Properties predicted by machine learning for known or invented materials (not calculations)

1. Ga2Sc6C [P2_1/c], (10-2) face: ML-r2SCAN meta-GGA vacuum work function 3.54 eV
2. glassy Ge37Sb24Te39: ML-HSE06 hybrid DFT (remark: a learned potential made the glass) estimated Eg (without band tails) 1.19 eV
3. NiZrIn4 [P4/mmm], (101) face: ML-r2SCAN meta-GGA vacuum work function 4.18 eV
4. MgCuAs2O7 [P2_1/c]: ML-r2SCAN+U estimated Eg 2.60 eV